Estimates, from a fitted model

# ML-estimated Debye temperature Θ_D [kelvin]; ML-estimated average volume per atom [Å³]; ML-estimated Young's modulus [gigapascals]
Fe3S3Se2 450 15.51 176
Yb(MoSb3)4 261 23.1 125
LiLuO2 409 12.25 156
LuPdRh4 311 15.78 213
platinum(II) iodide (PtI2) 120 32.3 26.9
NaW2O6 386 12.75 154
Ni1.2Zn0.8TiO4 546 10.45 195
CaCo2Si (Pmmn) 373 16.61 126
Ge0.9Sn0.1Te 206 27.7 49.3
Sr2Co3(PO)2 332 15.28 140
La23Ni7Ga4 165 28.9 42.1
Sr2Tb6IrO13 382 14.08 166
Sr2Mn3P2O2 309 16.73 119
Ba5In4Sb5 168 35.7 47.9
CaGe12Ru4 358 17.14 152
KAs2 185 30.8 23.0
As4Si 261 22.1 62
O5Zn2Al (I4/mcm, No. 140) 524 11.03 149
Mn2GeRh 336 13.68 165
La3(C3Ru4)2 370 14.25 213
PrOs2.4Si0.6C 307 15.34 235
LaGa2Rh3 389 17.29 198
CsHf2PSe10 152 28.5 27.4
YPt4Al (P6/mmm, No. 191) 283 16.84 205